Predictions of a model fitted to DFT (not simulated directly)

[ML-r2SCAN+rVV10] amorphous Hf85Al12Zr3 oxynitride with 6% N (remark: a learned potential made the glass): elastic modulus (E) = 155 GPa
[ML-r²SCAN] melt-quenched amorphous Zr-Hf-Si-O-N (cation ratio Zr:Hf:Si = 84:8:8, N/(N+O) = 0.15) (remark: a learned potential made the glass): static dielectric constant ε_0 = 23.7
[ML-r2SCAN+U and HSE06] Fr4Ba3Hg2W3F28 (C2/c): static ε_r = 8.7
[ML-r²SCAN] SiO2/HfO2 (amorphous, oxide dipole layer with Mg/Al = 75/25) (remark: a learned potential made the glass; this method failed a lab check; the HfO2 is largely crystalline): gate threshold voltage shift = -0.254 V
[ML-GGA-PBEsol] Mn3CoCu2Sb6 (P-3m1): enthalpy of formation = 0.02 eV atom⁻¹
[ML-r²SCAN] Ag2PtF (R3m): bulk modulus B_0 = 125 GPa
[ML-r²SCAN] Ti2Ni2Cu3 (C2/m): modulus of rigidity (G) = 64 GPa
[ML-r²SCAN] melt-quenched amorphous HfAlNbOx (Hf:Al:Nb = 61:33:6) (remark: a learned potential made the glass): static dielectric constant ε_0 = 16.3